Task: estimate the ML-r²SCAN result for a (31$\bar{5}$) slab of Ca$_{10}$As$_{2}$S$_{7}$ in C2/m.
Answer: ionization potential (IP) 3.62 eV

Task: estimate the ML-r²SCAN result for Co$_{3}$ZnAl$_{2}$ intermetallic in P4/mmm.
Answer: bulk modulus 167 GPa

Q: What does ML-r²SCAN+rVV10 with HSE06 band edges give for $\mathrm{Vac_{S}}$ in BaTiS$_{3}$ (barium titanium sulfide) in Pna2$_{1}$ (remark: further charges may be stable)?
A: The acceptor ionization energy (0/1−) is 1.43 eV.

Q: What does ML-r²SCAN+U give for SnV2O5 in P21/c?
A: The predicted electronic band gap is 0.95 eV.

Task: estimate the ML-r²SCAN+rVV10 with HSE06 band edges result for Pm-3n Mo3Ga(100) on P3121 BaZnO2(0001) (remark: this method failed a lab check).
Answer: n-type barrier height 0.89 eV

Q: What does ML-r²SCAN+rVV10 give for a dilute Sc impurity in P in R$\bar{3}$m?
A: The solution energy relative to the elemental solute is -1.56 eV.

Q: What does ML-r²SCAN and HSE06 give for AuAs$_{2}$O$_{6}$ in C2/c?
A: The static ε$_{r}$ is 6.8.

Q: What does ML-r²SCAN+rVV10 give for amorphous 84.7TiO$_{2}$–5.8Ta$_{2}$O$_{5}$–9.5ZnO (mol%) (remark: a learned potential made the glass)?
A: The elastic modulus (E) is 118 GPa.

Q: What does ML-r²SCAN give for a (101) slab of SiPt$_{2}$Ir$_{2}$ in I4/mmm?
A: The surface energy γ is 2.11 J m-2.

Q: What does ML-r²SCAN+U give for MgScGaO$_{4}$ (magnesium scandium gallium oxide) in P2/c?
A: The predicted electronic band gap is 4.29 eV.

Task: estimate the ML-r²SCAN result for NbIr on a ZnO(000$\bar{1}$) substrate.
Answer: interfacial energy -0.73 J m-2

Q: What does ML-RPBE give for a (112) slab of Ti$_{4}$Si (titanium silicide) in P4/nmm?
A: The adsorption energy of atomic carbon at the GGA-RPBE level is 0.41 eV.

Task: estimate the ML-r²SCAN with HSE06's shift result for amorphous Ge$_{18}$Sb$_{6}$S$_{76}$ (remark: a learned potential made the glass; this method failed a lab check).
Answer: predicted Tauc gap energy E$_{T}$ 2.31 eV

Task: estimate the ML-r²SCAN result for a (100) slab of Pt$_{3}$Al intermetallic in Pmmn.
Answer: surface energy γ 1.74 J m-2

Q: What does ML-r²SCAN give for Ni$_{2}$GeB$_{2}$ in Cmmm?
A: The heat of formation is 0.00 eV per atom.

Task: estimate the ML-r²SCAN+rVV10 result for amorphous S$_{32}$Ga$_{68}$ (remark: a learned potential made the glass).
Answer: elastic modulus (E) 70 GPa

Task: estimate the ML model of a learned potential result for amorphous As$_{25}$Te$_{65}$Se$_{10}$.
Answer: density 5.42 g cm⁻³

Q: What does ML-HSE06 + SOC give for the junction between AlP and In$_{0.125}$Ga$_{0.875}$As$_{0.125}$Sb$_{0.875}$ grown on InP(110) (remark: this method failed a lab check)?
A: The conduction band offset ΔE$_{c}$ (positive if lower in AlP) is 0.33 eV.

Task: estimate the ML-r²SCAN result for Mo/W site exchange in Te$_{2}$Mo$_{6}$WO$_{21}$ in C2 (charge: 0).
Answer: formation energy of a close antisite pair -0.16 eV

Task: estimate the ML-r²SCAN result for amorphous SiO2/HfO2 with an oxide layer of 50% V and 50% W (remark: a learned potential made the glass; this method failed a lab check; the HfO2 is largely crystalline).
Answer: ΔVt -0.216 V

Q: What does an ML model of a dielectric-dependent hybrid + SOC give for β-Al0.75Ga1.25O3/β-In0.25Ga1.75O3 on β-Al0.5In0.25Ga1.25O3(001) (remark: this method failed a lab check)?
A: The conduction band offset ΔE$_{c}$ (positive if lower in β-Al$_{0.75}$Ga$_{1.25}$O$_{3}$) is -0.76 eV.

Task: estimate the ML model of a learned potential result for amorphous Ge$_{26}$Te$_{42}$Se$_{32}$.
Answer: density 4.76 g cm⁻³

Q: What does ML-r²SCAN give for ZrGe$_{3}$Ag$_{12}$ in P4/mmm?
A: The shear modulus G is 24.4 GPa.

Q: What does ML-r²SCAN give for a dilute Ag impurity in Zr in P6$_{3}$/mmc?
A: The solution energy relative to the elemental solute is 0.29 eV.

Q: What does ML-r²SCAN give for Ca$_{4}$Al$_{5}$Si$_{6}$ (calcium aluminum silicide) in Cmc2$_{1}$?
A: The plasma frequency is 2.35 eV.

Q: What does ML-r²SCAN give for AgAlO$_{2}$ (silver aluminum oxide) in Pna2$_{1}$?
A: The heat of formation is -2.07 eV per atom.

Task: estimate the ML-r²SCAN+rVV10 result for an AlSb(110) (F$\bar{4}$3m)/TiSe(10$\bar{1}$0) (P6$_{3}$/mmc) junction (remark: this method failed a lab check).
Answer: W$_{sep}$ 0.75 J m-2

Q: What does ML-r²SCAN give for IrGe on an InGaAs$_{2}$(001) substrate?
A: The interfacial energy is 0.97 J m-2.

Task: estimate the ML-HSE06 result for K2TiSi3SO8 in P63.
Answer: predicted electronic band gap 4.09 eV

Q: What does ML-r²SCAN give for Zr$_{3}$In on a 6H-SiC(000$\bar{1}$) substrate?
A: The interfacial energy is 0.37 J m-2.

Q: What does ML-r²SCAN give for a Be$_{3}$Zr gate on a-ZrO$_{2}$ (remark: a learned potential made the glass)?
A: The unrelaxed work of separation is 3.68 J m-2.

Task: estimate the ML-r²SCAN result for Nb2VC6 in P6/mmm.
Answer: shear modulus G 198 GPa